Estimated by a model fitted to DFT

formula; method; remark; result
CoGa(110) [Pm3̄m]/SiO₂(011̄1) [P3₂21] interface; ML-r2SCAN+rVV10; this method failed a lab check: work of separation; work of separation per unit area 1.4 J/m²
Cu₁₅Si₄(100) [I4̄3d]/SiC₂N₄(100) [Pn3̄m] interface; ML-r2SCAN+rVV10; this method failed a lab check: work of separation; work of separation per unit area 0.9 J/m²
Ca(111) bonded to ruthenium diboride-type RuB₂(110); ML-r2SCAN+rVV10; this method has passed no lab check, and failed one on pairs that react; interface separation energy 2.6 J/m²
Ni(100) [Fm3̄m]/Nb₃Ge(111) [Pm3̄n] interface; ML-r2SCAN+rVV10; -; work of separation per unit area 3.8 J/m²
NdSb(100) [Fm3̄m]/SiO₂(001) [I4̄2d] interface; ML-r2SCAN+rVV10; this method failed a lab check: work of separation; work of separation per unit area 1.6 J/m²
P-6m2 NbN(10-10) on Pm-3m YAg(110); ML-r2SCAN+rVV10; -; work of separation per unit area 2.6 J/m²
Pd₃Te₂(110) [Cmcm]/PtF₄(110) [Fdd2] interface; ML-r2SCAN+rVV10; this method failed a lab check: work of separation; work of separation per unit area 1.4 J/m²
Ce(001) bonded to wurtzite-type ZnO(101̄0); ML-r2SCAN+rVV10; this method failed a lab check: a work of adhesion's change between two substrates; interface separation energy 2.2 J/m²
Pnma PdSi(101) on Im-3m Nb(110); ML-r2SCAN+rVV10; -; work of separation per unit area 3.6 J/m²
ScSb(100) [Fm3̄m]/HfB₂(0001) [P6/mmm] interface; ML-r2SCAN+rVV10; -; work of separation per unit area 2.9 J/m²
LiPd(0001) [P6̄m2]/Ru₂Si(100) [Pnma] interface; ML-r2SCAN+rVV10; -; work of separation per unit area 3.3 J/m²
Pnma InSbS3(001) on Pnma Ca2Si(001); ML-r2SCAN+rVV10; -; work of separation per unit area 1.6 J/m²